Predictions of a model fitted to DFT for materials that may not exist

Calculations on SiPd5Au2 (#139) with ML-DFT (r2SCAN) yield an imaginary dielectric function ε2 (interband only) at 2 eV of 20.9. With ML-DFT (r2SCAN), we obtain for BaMg5 (#191) an imaginary dielectric function ε2 (interband only) at 2 eV of 15.9.